Sb1 Sc6 Zn3 (space group P2$_{1}$/m) by ML-DFT (r2SCAN) → √⟨v_F²⟩ 1.63 ×10⁵ m/s
Hf2MnRh (space group P4/mmm) by ML-DFT (r2SCAN) → √⟨v_F²⟩ 5.01 ×10⁵ m/s
B1 Pd1 Pt4 (space group C2/c) by ML-DFT (r2SCAN) → √⟨v_F²⟩ 4.20 ×10⁵ m/s
Y2Mg5Ag5 (space group Pmmm) by ML-DFT (r2SCAN) → √⟨v_F²⟩ 5.65 ×10⁵ m/s
Au5 P1 Pt6 Sn4 Y3 (space group Pmmm) by ML-DFT (r2SCAN) → √⟨v_F²⟩ 5.65 ×10⁵ m/s
Co1 Ir6 Pd15 Zr18 (space group Amm2) by ML-DFT (r2SCAN) → √⟨v_F²⟩ 2.67 ×10⁵ m/s
Ba3 Bi3 Ca3 Sc4 Y2 (space group Amm2) by ML-r2SCAN+rVV10 → √⟨v_F²⟩ 2.03 ×10⁵ m/s
Ba2 Bi1 Ge3 Mg4 (space group P$\bar{4}$m2) by ML-DFT (r2SCAN) → √⟨v_F²⟩ 10.1 ×10⁵ m/s
Cr1 Hf2 Ni1 (space group P4/mmm) by ML-DFT (r2SCAN) → √⟨v_F²⟩ 3.79 ×10⁵ m/s
Mo1 Pd1 Zr2 (space group P4/mmm) by ML-DFT (r2SCAN) → √⟨v_F²⟩ 4.87 ×10⁵ m/s
As2 Fe1 Sc6 Te3 (space group C2/m) by ML-DFT (r2SCAN) → √⟨v_F²⟩ 2.57 ×10⁵ m/s
Au10 La1 Sr1 (space group Pmmm) by ML-DFT (r2SCAN) → √⟨v_F²⟩ 6.78 ×10⁵ m/s
Ge3 S2 Te2 (space group C2/m) by ML-r2SCAN+rVV10 → √⟨v_F²⟩ 5.11 ×10⁵ m/s
YRh3 (space group R-3m) by ML-DFT (r2SCAN) → √⟨v_F²⟩ 3.09 ×10⁵ m/s
Ba8 O16 Pb1 Rh3 (space group I$\bar{4}$) by ML-DFT (r2SCAN) → √⟨v_F²⟩ 1.62 ×10⁵ m/s
Mg2 N6 Sc1 Ta3 (space group C2/m) by ML-DFT (r2SCAN) → √⟨v_F²⟩ 5.36 ×10⁵ m/s
Sr3Cu5 (space group Fdd2) by ML-DFT (r2SCAN) → √⟨v_F²⟩ 4.26 ×10⁵ m/s
Al3 As1 In12 Ni15 Pd4 (space group P6$_{3}$/mmc) by ML-DFT (r2SCAN) → √⟨v_F²⟩ 4.13 ×10⁵ m/s
Al11 La3 Ni4 Ti3 (space group C2/m) by ML-DFT (r2SCAN) → √⟨v_F²⟩ 2.52 ×10⁵ m/s
Fe28 Ge2 Mo1 Ni1 (space group Cm) by ML-DFT (r2SCAN) → √⟨v_F²⟩ 3.05 ×10⁵ m/s
HfTiBi (space group Pnma) by ML-DFT (r2SCAN) → √⟨v_F²⟩ 2.63 ×10⁵ m/s
RhAu3Sb8 (space group R-3) by ML-DFT (r2SCAN) → √⟨v_F²⟩ 5.79 ×10⁵ m/s
Si2 Sn1 Zr2 (space group C2/c) by ML-DFT (r2SCAN) → √⟨v_F²⟩ 4.15 ×10⁵ m/s
Au2 Ca2 Pd3 (space group C2/m) by ML-DFT (r2SCAN) → √⟨v_F²⟩ 6.48 ×10⁵ m/s